Surrogate-model predictions

Task: estimate the ML-predicted r2SCAN+rVV10 result for Cmce Ga(100) on R-3m Bi(01-12).
Answer: ideal work of separation 0.8 J/m²

Q: What does ML-predicted r2SCAN+rVV10 give for the tetragonal Zr3Te(110)/trigonal Cs2PtC2(10-10) interface (remark: this method failed a lab check: work of separation)?
A: The ideal work of separation is 0.5 J/m².

Q: What does ML-predicted r2SCAN+rVV10 give for the fcc Cu(110)/orthorhombic W2C(101) interface?
A: The ideal work of separation is 4.2 J/m².

Task: estimate the ML-predicted r2SCAN+rVV10 result for the trigonal Ge2Sb2Te5(0001)/monoclinic HfSe3(001) interface.
Answer: ideal work of separation 0.3 J/m²

Task: estimate the ML-predicted r2SCAN+rVV10 result for Fm-3m SnTe(100) on F-43m CdTe(100).
Answer: ideal work of separation 0.5 J/m²

Task: estimate the ML-predicted r2SCAN+rVV10 result for the orthorhombic Y4C5(100)/fcc Ni(100) interface.
Answer: ideal work of separation 2.3 J/m²

Task: estimate the ML-predicted r2SCAN+rVV10 result for the monoclinic Pt6Si5(001)/trigonal HfS2(0001) interface (remark: this method failed a lab check: work of separation).
Answer: ideal work of separation 1.1 J/m²

Q: What does ML-predicted r2SCAN+rVV10 give for Pt3Sn(111) on B-ended ScB2(0001) (aluminium diboride structure) (remark: this method has passed no lab check, and failed one on pairs that react)?
A: The ideal work of separation is 3.7 J/m².

Q: What does ML-predicted r2SCAN+rVV10 give for the tetragonal CoGa3(100)/tetragonal AuI(001) interface (remark: this method failed a lab check: work of separation)?
A: The ideal work of separation is 0.6 J/m².

Q: What does ML-predicted r2SCAN+rVV10 give for the L21 Co2FeAl(110)/orthorhombic SrZnO2(100) interface (remark: this method failed a lab check: work of separation)?
A: The ideal work of separation is 1.6 J/m².

Task: estimate the ML-predicted r2SCAN+rVV10 result for the hexagonal MnAs(10-10)/L21 Co2FeAl(100) interface.
Answer: ideal work of separation 2.9 J/m²

Q: What does ML-predicted r2SCAN+rVV10 give for the rhombohedral CsGeI3(11-20)/cubic NaBr(100) interface?
A: The ideal work of separation is 0.2 J/m².

Task: estimate the ML-predicted r2SCAN+rVV10 result for the β′-NbRu(101)/orthorhombic CaSO4(100) interface (remark: this method failed a lab check: work of separation).
Answer: ideal work of separation 0.9 J/m²

Q: What does ML-predicted r2SCAN+rVV10 give for the hexagonal C(0001)/rhombohedral NaNO3(0001) interface (remark: this method failed a lab check: work of separation)?
A: The ideal work of separation is 0.2 J/m².

Q: What does ML-predicted r2SCAN+rVV10 give for the cubic Ir(110)/tetragonal RbAgO(110) interface (remark: this method failed a lab check: work of separation)?
A: The ideal work of separation is 1.2 J/m².

Q: What does ML-predicted r2SCAN+rVV10 give for Sb(0001) on PdSi(111) (MnP structure) (remark: this method has passed no lab check, and failed one on pairs that react)?
A: The ideal work of separation is 1 J/m².

Task: estimate the ML-predicted r2SCAN+rVV10 result for the L10 MnPt(001)/tetragonal ZrH2(101) interface.
Answer: ideal work of separation 2.7 J/m²

Task: estimate the ML-predicted r2SCAN+rVV10 result for the β-In2S3(001)/hexagonal GaN(11-20) interface.
Answer: ideal work of separation 1.5 J/m²

Task: estimate the ML-predicted r2SCAN+rVV10 result for the hexagonal Ni3N(0001)/tetragonal Sn(110) interface.
Answer: ideal work of separation 3 J/m²

Task: estimate the ML-predicted r2SCAN+rVV10 result for the cubic PtSn2(111)/rutile IrO2(100) interface.
Answer: ideal work of separation 1.7 J/m²

Q: What does ML-predicted r2SCAN+rVV10 give for the cubic YH2(110)/hexagonal Ni3N(11-21) interface?
A: The ideal work of separation is 2.5 J/m².

Q: What does ML-predicted r2SCAN+rVV10 give for the cubic NiMnSb(110)/tetragonal AgLaOS(102) interface (remark: this method failed a lab check: work of separation)?
A: The ideal work of separation is 1.5 J/m².

Task: estimate the ML-predicted r2SCAN+rVV10 result for the cubic Co2MnSi(110)/hexagonal LiO(0001) interface (remark: this method failed a lab check: work of separation).
Answer: ideal work of separation 2.2 J/m²

Task: estimate the ML-predicted r2SCAN+rVV10 result for the tetragonal AgInS2(110)/orthorhombic Sc2Te3(001) interface.
Answer: ideal work of separation 1 J/m²